Task: estimate the ML-r2SCAN+rVV10 with HSE06 band edges result for the La$_{2}$SiO$_{5}$(100)/Zn(0001) interface.
Answer: electron barrier 2.53 eV

Q: What does ML-r2SCAN+rVV10 with HSE06 band edges give for the ZnO(10$\bar{1}$0)/Zn(0001) interface?
A: The electron barrier is 0.03 eV.

Q: What does ML-r2SCAN+rVV10 with HSE06 band edges give for Rh(111) on Y2SiO5(001) (X2 oxyorthosilicate structure)?
A: The electron barrier is 3.71 eV.

Q: What does ML-r2SCAN+rVV10 with HSE06 band edges give for the BP(110)/Ni(001) interface?
A: The electron barrier is 1.40 eV.

Q: What does ML-r2SCAN+rVV10 with HSE06 band edges give for Pd(111) on Ta3N5(011) (pseudobrookite structure)?
A: The electron barrier is 0.52 eV.

Q: What does ML-r2SCAN+rVV10 with HSE06 band edges give for the SrMoO$_{4}$(001)/W(110) interface?
A: The electron barrier is 0.84 eV.

Q: What does ML-r2SCAN+rVV10 with HSE06 band edges give for the Ti-terminated CaTiO$_{3}$(010)/Zr(0001) interface?
A: The electron barrier is 0.18 eV.

Task: estimate the ML-r2SCAN+rVV10 with HSE06 band edges result for the PbO(001)/Bi(0001) interface.
Answer: electron barrier 1.07 eV

Q: What does ML-r2SCAN+rVV10 with HSE06 band edges give for the ZnWO$_{4}$(010)/Ru(0001) interface?
A: The electron barrier is 0.58 eV.

Task: estimate the ML-r2SCAN+rVV10 with HSE06 band edges result for W(110) on Y2O3(110) (bixbyite structure).
Answer: electron barrier 1.78 eV

Q: What does ML-r2SCAN+rVV10 with HSE06 band edges give for Pd(111) on Al2SiO5(001) (andalusite structure)?
A: The electron barrier is 4.19 eV.

Task: estimate the ML-r2SCAN+rVV10 with HSE06 band edges result for the Pb-terminated PbTiO$_{3}$(100)/Ru(0001) interface.
Answer: electron barrier 1.05 eV